Surrogate-model predictions

magnesium monoxide (Fm-3m), Zn-Na pair (Zn_Mg–Na_Mg) by ML-estimated HSE06 (remark: shallow levels aren't counted) => E(0/1-) - E_VBM 1.44 eV
indium gallium zinc oxide (P2/m), F-Ti pair (F_i–Ti_Zn), an ordered alloy by estimated HSE06 (remark: shallow levels aren't counted) => E(2+/1+) - E_VBM 0.16 eV
2H-MoS2 (P63/mmc), Ge on Mo's site next to interstitial K by ML-HSE06 (remark: shallow levels aren't counted) => E(0/1-) - E_VBM 0.34 eV
β-trisilicon tetranitride, O-Mn pair (O_N–Mn_Si) by surrogate HSE06 (remark: shallow levels aren't counted) => E(1-/3-) - E_VBM 5.19 eV
alpha-quartz SiO2 (P3221), C on O's site next to Fe on Si's site by estimated HSE06 (remark: shallow levels aren't counted) => E(0/1-) - E_VBM 4.37 eV
h-BN (P63/mmc), Ga on B's site next to interstitial C by surrogate HSE06 (remark: shallow levels aren't counted) => E(0/1-) - E_VBM 3.75 eV
anatase titanium(IV) oxide, N-Ga pair (N_i–Ga_Ti) by ML-estimated HSE06 (remark: shallow levels aren't counted) => E(4+/2+) - E_VBM 1.72 eV
zinc-blende GaAs (F-43m), B on Ga's site next to Re on Ga's site by ML-predicted HSE06 (remark: shallow levels aren't counted) => E(1+/0) - E_VBM 0.65 eV
baddeleyite-type hafnium(IV) oxide, Zr-O pair (Zr_Hf–O_Hf) by ML-HSE06 (remark: shallow levels aren't counted) => E(0/1-) - E_VBM 3.15 eV
ordered Hf0.5Zr0.5O2 (Pc), Ti-Ga pair (Ti_Zr–Ga_Hf), an ordered alloy by surrogate HSE06 (remark: shallow levels aren't counted) => E(1+/0) - E_VBM 0.65 eV
c-elemental silicon, Cl-C pair (Cl_i–C_i) by ML-predicted HSE06 (remark: shallow levels aren't counted) => E(0/1-) - E_VBM 0.99 eV
sinoite (disilicon dinitride oxide), Zn-Na pair (Zn_Si–Na_Si) by ML-HSE06 (remark: shallow levels aren't counted) => E(4-/5-) - E_VBM 4.01 eV